Estimates, from a fitted model

# ML-estimated band gap [electron volts]
In0.04Te0.06Pb0.98Se0.9212O0.0588: 0.39
NiScF5: 5.7
NiS0.7Se1.3: 0.22
Cu3NbS2.89Se1.11: 2.4
BiRhTeO5.7S0.3: 2.2
HgAl2O0.04S3.96: 3.2
ZnIn1.96Al0.04Te4: 1.5
In0.92Al0.08N: 1.2